ML-DFT-HSE06 gives SnGeCl4 (space group C2/m, monoclinic) a predicted E_gap of 3.3 eV.
ML-DFT-r2SCAN predicts that amorphous Sn59Zn23W18 oxide (remark: a learned potential made the glass) has a dielectric constant κ (static) of 15.
ML-r2SCAN+rVV10 predicts that a (100) slab of SnSe (space group Fm-3m, cubic) has a vacuum work function of 4.0 eV.
ML-DFT-r2SCAN predicts that ZrPdAgAu (space group Pmn2_1, orthorhombic) has a ħω_p of 3.7 eV.